Estimates for ideal, clean interfaces

{"formula": "YRh2(100) grown on SiTe2(01-11)", "xc": "ML-r²SCAN+rVV10", "separation work [J/m²]": 2.73}
{"formula": "K3OI(100) grown on Cu2ZnGeTe4(001)", "xc": "ML-r²SCAN+rVV10", "separation work [J/m²]": 1.3}
{"formula": "P6/mmm Li3N(11-20) on P4/nmm SnO(001)", "xc": "ML-r²SCAN+rVV10", "separation work [J/m²]": 0.46}
{"formula": "Nb3Pt(110) grown on Yb(100)", "xc": "ML-r²SCAN+rVV10", "separation work [J/m²]": 3.11}
{"formula": "Na(110) on a MnP-type IrSi(011) substrate", "xc": "ML-r²SCAN+rVV10", "remark": "this method has passed no lab check, and failed one on pairs that react", "ideal work of separation (W_sep) [J/m²]": 1.64}
{"formula": "Au(001) on a rock salt-type CaO(110) substrate", "xc": "ML-r²SCAN+rVV10", "remark": "this method failed a lab check: a work of adhesion's change between two substrates", "ideal work of separation (W_sep) [J/m²]": 1.31}
{"formula": "PdTe(10-10) grown on Na2Te(110)", "xc": "ML-r²SCAN+rVV10", "remark": "this method failed a lab check: work of separation", "separation work [J/m²]": 0.37}
{"formula": "Fm-3m YB12(111) on P6/mmm SrPd5(0001)", "xc": "ML-r²SCAN+rVV10", "separation work [J/m²]": 4.62}
{"formula": "Bi2Ru2O7(111) grown on MgS(100)", "xc": "ML-r²SCAN+rVV10", "remark": "this method failed a lab check: work of separation", "separation work [J/m²]": 0.89}
{"formula": "ErAuSn(110) grown on AlGaAs2(112) [zincblende (110)]", "xc": "ML-r²SCAN+rVV10", "separation work [J/m²]": 1.47}
{"formula": "Cr5B3(001) grown on Pt(100)", "xc": "ML-r²SCAN+rVV10", "separation work [J/m²]": 6.31}
{"formula": "BaPd(010) grown on Mo3B2(110)", "xc": "ML-r²SCAN+rVV10", "separation work [J/m²]": 1.68}